Compound, Theory, Remark, Reversible work of separation per unit interface area [J m-2]
bilayer MgPTe3, ML-r²SCAN+rVV10, this method failed a lab check, 0.247
bilayer OOsSe4, ML-r²SCAN+rVV10, this method failed a lab check, 0.357
bilayer LiPH2O2, ML-r²SCAN+rVV10, this method failed a lab check, 0.153
bilayer CuI2, ML-r²SCAN+rVV10, this method failed a lab check, 0.241
bilayer LaTe2S, ML-r²SCAN+rVV10, this method failed a lab check, 0.381
bilayer TlRbP2S6, ML-r²SCAN+rVV10, this method failed a lab check, 0.234
bilayer TiCu2S4, ML-r²SCAN+rVV10, this method failed a lab check, 0.369
bilayer CuTi6N6H4O2, ML-r²SCAN+rVV10, this method failed a lab check, 0.445
bilayer TaFe2Te3, ML-r²SCAN+rVV10, this method failed a lab check, 0.340
bilayer Nb2SiTe4, ML-r²SCAN+rVV10, this method failed a lab check, 0.327
bilayer TaSe4I, ML-r²SCAN+rVV10, this method failed a lab check, 0.271
bilayer NbSe2I2, ML-r²SCAN+rVV10, this method failed a lab check, 0.232